Surrogate-model predictions

| crystal | symmetry | system | theory | result |
|---|---|---|---|---|
| 4H-SiC | P63mc | Br on Si's site next to Ga on C's site | ML-predicted DFT-HSE06 | pair binding energy for Br_Si• + Ga_C′ ⇌ (Br_Si–Ga_C)× (isolated defects minus complex) 1.78 eV |
| o-HfO₂ | Pca2₁ | Cuᵢ-Zr_Hf associate | surrogate DFT-HSE06 | pair binding energy for Zr_Hf′ + Cuᵢ′′ ⇌ (Zr_Hf–Cuᵢ)′′′ (isolated defects minus complex) 0.34 eV |
| corundum Al₂O₃ | R3̄c | Fe diffusing interstitially, neutral | ML-estimated DFT-HSE06 | migration barrier 2.03 eV |